To the reader: each result here is what a machine-learned model estimates the named functional would give, not a calculation or measurement. Some random noise has been added.

Property: complex binding energy (sum of the two neutral formation energies minus that of the neutral pair); system: SiGe, ordered as zinc blende (the real alloy is random) containing Pt occupying one Si site and one N atom in place of a host Si atom as nearest neighbours; ML-HSE06 value: about 1.2 eV.
For the pairing energy (isolated neutral defects minus neutral pair, positive if bound) for vanadium substituting for Cd with Li at an interstitial site as its nearest neighbour in CdTe (F-43m), the ML-HSE06 value is 1.1 eV.
As for an extra Ru atom on the monolayer and the Sn-on-W substitution on neighbouring sites in monolayer WSe2, the neutral-pair binding energy with ML-HSE06 comes out at about 2.92 eV.
The ML-HSE06 number for the pair binding energy of rock-salt MgO containing N substituting for O and one Ti atom in an interstitial position as nearest neighbours (remark: all defects neutral) is 5.23 eV.
For MgF2(110) (rutile structure) coated with Ag(001), with S at a coverage of 0.83 ML at the boundary (remark: not checked against measurements), we find the ML-r2SCAN interfacial work of separation (both surfaces relaxed, impurity retained by the one that binds it more strongly) to be 0.13 J/m2.
Question: For Mo(110)/rock salt-type CaO(110) with 6.2e14 atoms/cm² of F between film and substrate (remark: this method failed a lab check: a work of adhesion's change between two substrates), what is the work of adhesion (energy per area to part the interface into relaxed surfaces, leaving the impurity where the energy is lower) in ML-r2SCAN+rVV10? Answer: 1.95 J/m2.
Here the film-substrate work of separation (including relaxation, with the impurity remaining on the surface where it is more stable) for a film of TiAl(101) on YF3(010) (β-YF3 structure) with F at 0.50 monolayer coverage at the interface (remark: this method failed a lab check: a work of adhesion's change between two substrates) is given by ML-r2SCAN+rVV10 as about 0.41 J/m².
The ML-HSE06 prediction for the defect-pair binding energy of the Na_Ge substitutional defect next to As substituting for Si in SiGe, ordered as zinc blende (the real alloy is random) (remark: all defects neutral) is about 1.70 eV.
Within ML-r2SCAN, the segregation energy (dopant energy at the best interface site minus that inside the semiconductor) for As substituting for Ge sitting between the Ta5Si3 film and the Ge(001) surface (remark: an idealized interface) comes to -1.6 eV.
Using ML-HSE06, we find that the neutral-pair binding energy (positive when the pair is more stable than its separate neutral parts) for a pair of adjacent defects in rock-salt MgO comprising the La-on-Mg substitution and the P-on-O substitution is 4.5 eV.
What does ML-HSE06 give for the trapping energy (energy released when the neutral cluster binds one more neutral interstitial) of the Zr_i defect attached to the vacancy-dopant cluster In4V in germanium? about 1.4 eV.
The value we adopt for the ML-HSE06 sequential binding energy (energy with which the preformed neutral cluster holds one further neutral interstitial) of interstitial Ni trapped by a vacancy with four N on neighbouring lattice sites in Si (Fd-3m) is about 0.9 eV.
The entry for the vacancy-dopant cluster AlSi2V in Ge records the ML-HSE06 total binding energy (energy released on assembling the neutral cluster from isolated neutral defects) as about 1.0 eV.
For an extra C atom between lattice sites held at a monovacancy with three Bi substituted in its first shell in Si (Fd-3m), the incremental binding energy (separate cluster and interstitial minus the combined complex, all neutral) at the ML-HSE06 level of theory is 1.59 eV.
ML-r2SCAN predicts the separation energy per unit area (after relaxation, impurity kept on the side that minimizes the energy) for In(101) deposited over a sheet density of 1.1e15 H atoms per cm² on MoN(0001) (δ-MoN structure) (remark: not checked against measurements) to be about 0.39 J/m2.
For one Se atom in place of a host Si atom at the junction of Ni2B and Si(111) (remark: an idealized interface), the segregation energy (best interface site versus semiconductor bulk, negative values favour pile-up) expected from ML-r2SCAN is -1.4 eV.
